# Properties predicted by machine learning for possibly hypothetical materials (not first-principles results)

| formula | symmetry | method | average speed of sound [km/s] |
|---|---|---|---|
| Ir1 Si4 W3 | Pm | ML-r2SCAN | 3.47 |